| crystal | space group | theory | remark | result |
|---|---|---|---|---|
| (10-2) Ag2Al2SSe3 surface | Pm | ML-r²SCAN+rVV10 | - | surface energy 0.49 J/m^2 |
| F-43m CuBr(110)/P4/nmm CaHCl(001) heterojunction | - | ML-r²SCAN+rVV10 with HSE06 band edges | - | VBO (film − the substrate) 1.52 eV |
| Al2O3/Nb3Fe interface | - | ML-DFT (r2SCAN) | a learned potential made the glass; this method failed a lab check | effective metal work function 3.85 eV |
| Ti2NiRh | P4/mmm | ML-DFT (r2SCAN) | - | predicted band gap Eg 0.00 eV |
| Si(110)–Ta3Sn interface, with segregated Sr | - | ML-r²SCAN with HSE06 band edges | this method failed a lab check | n-type Schottky barrier 0.32 eV |
| C2/m Pt3Si(110) on Cmcm BaPdS2(010) | - | ML-r²SCAN+rVV10 | this method failed a lab check | W_sep 1.29 J/m^2 |
| FrY5Se8 | I-4 | ML-r²SCAN+rVV10 | - | ΔHf -2.12 eV atom⁻¹ |
| Ba2LaB3O7 | C222 | ML-r²SCAN, quasi-harmonic to first order | - | direction-averaged linear expansion coefficient αL(300 K) computed with the r2SCAN functional 11.2 10⁻⁶/K |
| junction between Zn0.5Cd0.5Se and In0.0625Al0.9375As0.4375Sb0.5625 grown on In0.375Ga0.625As(001) | - | ML-HSE06 with spin–orbit coupling | this method failed a lab check | VBO (first layer − the second layer) -1.13 eV |
| AuIn2(111) contact to TiS3 monolayer | - | ML-r²SCAN+rVV10 | - | unrelaxed interfacial cleavage energy 0.55 J/m^2 |
| junction between In0.1875Al0.625Ga0.1875P and GaAs0.0625Sb0.9375 grown on InP(001) | - | ML-HSE06 with spin–orbit coupling | this method failed a lab check | CBO (second layer − the first layer) 0.42 eV |
| (11-20) CdZnS2 surface | R3m | ML-DFT (r2SCAN) | - | ionization potential (IP) 6.24 eV |